Estimates, from a fitted model

# ML-estimated bandgap [electron volts]; ML-estimated coefficient of thermal expansion [10⁻⁶/K]; ML-estimated melting point [K]; ML-estimated elastic modulus [GPa]
potassium manganese copper sulfide KMnCuS3 | 0.94 21.2 970 41.6
Hg2Se4Si | 1.61 9.9 980 45.7
manganese zinc sulfide Mn2ZnS5 | 1.58 12.3 1200 75
K2In2OS3 | 2.96 17.5 1200 39.7
bismuth tungsten oxide Bi0.03W0.97O3 | 2.67 5.2 1600 184
Sn0.59Ge0.41Se | 0.96 14.2 890 42.0
Ga0.7Al0.2P0.3As0.8 | 1.78 6.6 1300 111
Zr0.42Ta1.58N3.03O0.12 | 1.54 6.1 2300 351
Sb3Br8 [R-3m, no. 166] | 3.00 33.2 400 15.4
Sr3BP3O12 | 7.67 13.4 1600 106
BaCu2P0.03Sn0.97Se4 | 1.65 12.6 1100 52
CsTaSe2O7 | 4.50 19.2 1200 54
chromium indium sulfide Cr6In32S21 | 0.82 17.5 930 53
Al2SiGeS6 | 2.98 11.1 1100 51
lithium silver sulfide Li1.75Ag0.25S | 3.51 23.1 1300 67
copper aluminum selenide Cu1.71Al0.9Se1.29 | 2.00 14.2 1200 74
Sm3Nb4BO16 | 4.19 7.5 1800 148
BaAg2SiS4 | 2.40 13.7 1300 48.6
SiH4 [P2_12_12_1, no. 19] | 9.54 33.8 100 7.1
AsBi3Te3 | 0.21 17.4 780 49.5
Si0.97Ge0.03 [Fd-3m, no. 227] | 1.10 2.8 1600 151
lithium calcium vanadium oxide LiCaVO4 | 3.58 11.1 1500 95
Sb2O0.14Se2.86 | 1.14 19.1 810 35.7
Sn0.98In0.02Se2 | 1.15 11.7 920 45.5
scandium hydride ScH3 | 2.38 13.7 1200 142
Cs2Be3Sn3MnSe11 | 1.93 15.0 1100 33.8
EuH2NO5 [P2_1, no. 4] | 3.33 19.0 730 56
iron vanadium silicide Fe1.5V1.5Si | 0.07 8.6 2000 340
Pb0.1Ge0.9Se0.14Te0.86 | 0.59 15.3 810 47.3
CoCl3 | 2.27 24.2 520 35.1
Mg0.69Mn0.31GeN2 | 3.14 4.4 1700 202
Y3MnCuSe7 [P63] | 1.42 11.6 1500 75